Estimates from a network trained on simulations for possibly hypothetical materials (not simulated directly).

| Formula | Space group | Case | Theory | Remark | Result |
|---|---|---|---|---|---|
| Ga4SbAs3 | Pmn21 | - | ML-r2SCAN+rVV10 | - | K0 68 GPa |
| Pnnm Pd2B(101) on R-3c AlF3(10-11) | - | - | ML-r2SCAN+rVV10 with HSE06 band edges | this method failed a lab check | φBn 3.6 eV |
| InMo3Te3 | P6_3/m | (11-20) surface | ML-RPBE | - | E_ads(H) from RPBE 0.6 eV |
| aluminum phosphorus oxide glass (P/(Al+P) = 0.16) | - | - | ML-r2SCAN with HSE06's shift | a learned potential made the glass; this method failed a lab check | predicted Tauc gap 6.1 eV |
| BeRb2SnTe4 | I-42m | - | ML-r2SCAN+rVV10 | - | effective mass of electrons 0.4 m_e |
| Be3CdSe4 | I-42m | - | ML-r2SCAN | - | shear elastic modulus 39 GPa |
| Bi2InMg9 | Fmm2 | (101) surface | ML-r2SCAN | - | surface energy γ 0.5 J/m^2 |
| Ca2N contact to monolayer antimonene | - | - | ML-r2SCAN+rVV10 with HSE06 band edges | this method failed a lab check | φBn 0.6 eV |
| C10H22O4SeSn2 | P-1 | - | ML-r2SCAN+rVV10 | - | effective mass of electrons 2.7 m_e |
| Pa-3 MgSe2(110) on R-3 Ba2BiSbO6(10-14), fit 2 | - | - | ML-r2SCAN+rVV10 with HSE06 band edges | - | valence band offset ΔEv (positive if lower in Ba2BiSbO6) 0.4 eV |
| AlCuSi9V6W | R-3m | (11-26) surface | ML-RPBE | - | E_ads(O) from RPBE -1.3 eV |
| C30Co5Cs10N30Rb3Sr2 | P2_1 | - | ML-r2SCAN | without LO-TO splitting | highest-frequency Γ mode without LO–TO splitting 2467 cm⁻¹ |
| LaTiON glass (31.5 at.% La, 12.9 at.% Ti, 21.2 at.% O and 34.5 at.% N) | - | - | ML-r2SCAN+rVV10 | a learned potential made the glass | modulus of elasticity in tension 81 GPa |
| silicon aluminum oxide glass (Al/(Si+Al) = 0.36) | - | - | an ML model of a learned potential | - | specific mass 2.4 g/cm^3 |
| TiReTcTe | P4/nmm | - | ML-r2SCAN | - | room-temperature resistivity 32 μΩ·cm |
| Al2HgTe4 | Pmn2_1 | - | ML-r2SCAN+rVV10 | - | static k value 12 |